Values estimated by a neural network:

lanthanum scandium oxide (La3ScO6) [R-3], (21-34) slab
functional: ML-r²SCAN
r2SCAN-calculated adsorption energy E_ads for NH2: 0.4 eV

Y-Pt-Mg compound Y3Pt4Mg7 [C2/m], (112) slab
functional: an ML model of the study of adsorption in HSE06+D4 (starting from r²SCAN+rVV10's structures)
energy of adsorption of CO from the D4-corrected HSE06 hybrid functional: -1.5 eV

Fe2RhPt6 [C2/m], (101) surface
functional: an ML model of the study of adsorption in HSE06 (starting from r²SCAN+rVV10's structures)
HSE06 adsorption energy of H: -0.7 eV

Ir-Co-Ga compound Ir2CoGa [I4/mmm], (112) slab
functional: ML-r²SCAN
r²SCAN adsorption energy of O: 0.3 eV